Every entry in this file is a machine-learned estimate of what the listed functional would return, not a calculated or measured result. Some random noise has been added.

In the case of the Cu(001)/valentinite-type Sb2O3(100) interface after the addition of C at 9.8 atoms per nm² (remark: this method failed a lab check: a work of adhesion's change between two substrates), the relaxed work of separation from ML-r2SCAN+rVV10 is 0.4 J/m².
Q: What is the ML-r2SCAN best-site segregation energy for substitutional B in the interfacial region of CrGe/Si(111) (remark: an idealized interface)? A: -0.3 eV.
For a system consisting of the W_i defect at the Si(110) face beneath a layer of Ca (remark: an idealized interface), the ML-r2SCAN interfacial segregation energy (energy at the preferred interface site, taking the semiconductor interior as zero) is -2.5 eV.
According to ML-r2SCAN, the interface segregation energy (lowest-energy interface site minus semiconductor bulk site) for substitutional S at the plane of contact between amorphous Zn0.7Zr0.3O1.3 and Si(001) (remark: an idealized interface; a learned potential made the glass) equals about -1.35 eV.
The ML-r2SCAN+rVV10 functional places the film-substrate work of separation (including relaxation, with the impurity remaining on the surface where it is more stable) for the Ir(001)/Al2O3(100) (β-gallia structure) boundary decorated with 1.1e15 atoms/cm² of O (remark: this method failed a lab check: a work of adhesion's change between two substrates) at about 0.8 J/m2.
Method: ML-HSE06; property: pair binding energy (neutral charge states, negative if unbound); structure: the Bi-on-Se substitution and substitutional B on the Mo site in adjacent positions in the monolayer MoSe2 lattice; value: about 1.4 eV.
According to ML-r2SCAN+rVV10, the work of adhesion (energy per area to part the interface into relaxed surfaces, leaving the impurity where the energy is lower) for YF3(111) (β-YF3 structure) coated with In(101), with S at 8.4 atoms per nm² at the boundary (remark: this method failed a lab check: a work of adhesion's change between two substrates) equals 0.4 J/m².
